Estimated by a model fitted to DFT

With estimated r²SCAN+rVV10, we obtain for Pr(0001) on a CdCl2(0001) substrate (remark: this method failed a lab check: work of separation) a work of separation of 1.14 J/m².
Calculations on MnPd(110) on a RbHoSe2(0001) substrate with estimated r²SCAN+rVV10 (remark: this method failed a lab check: work of separation) yield a work of separation of 0.39 J/m².
Calculations on ErAuSn(110) on a Ca4P2O(001) substrate with estimated r²SCAN+rVV10 yield a work of separation of 1.34 J/m².
With estimated r²SCAN+rVV10, we obtain for YAg(111) on a CuTe(001) substrate a work of separation of 1.53 J/m².